Q: What does an ML model of a dielectric-dependent hybrid with spin–orbit coupling give for the PbHf0.25Ti0.75O3/NaSbO3 interface, coherently strained to (001)-oriented Ba0.5Sr0.5TiO3 (remark: this method failed a lab check)?
A: The ΔE_c (NaSbO3 relative to PbHf0.25Ti0.75O3) is -1.27 eV.

Task: estimate the ML model of a dielectric-dependent hybrid with spin–orbit coupling result for the β-Ga2O3/β-Al0.25In0.5Ga1.25O3 interface, coherently strained to (−201)-oriented β-Al1.5In0.5O3 (remark: this method failed a lab check).
Answer: ΔE_c (β-Al0.25In0.5Ga1.25O3 relative to β-Ga2O3) 0.02 eV

Q: What does ML-r2SCAN+rVV10 give for CuAl2Se4 (space group I-4)?
A: The bulk modulus K is 44.1 GPa.

Task: estimate the ML-r2SCAN result for Cs2Be3SiP4 (space group Ibam).
Answer: bulk modulus K 41.2 GPa

Task: estimate the ML-r2SCAN with HSE06 band edges result for the Cl_O defect in LaOF (lanthanum oxyfluoride) (space group P4/nmm) (remark: further charges may be stable).
Answer: (0/-1) defect level above the top of the valence band 5.68 eV

Q: What does ML-PBE0 give for the Mg_Al defect in AlN (aluminum nitride) (space group P6_3mc) (remark: further charges may be stable)?
A: The (0/-1) defect level above the top of the valence band is 1.01 eV.

Q: What does an ML model of a dielectric-dependent hybrid with spin–orbit coupling give for the Ba0.5Pb0.5Hf0.25Sn0.75O3/Sr0.5Ca0.5HfO3 interface, coherently strained to (001)-oriented Sr0.5Pb0.5Sn0.75Ti0.25O3 (remark: this method failed a lab check)?
A: The ΔE_v (Ba0.5Pb0.5Hf0.25Sn0.75O3 relative to Sr0.5Ca0.5HfO3) is 0.52 eV.

Task: estimate the ML-HSE06 result for Y2Se2S (space group P63mc).
Answer: predicted band-gap energy 2.35 eV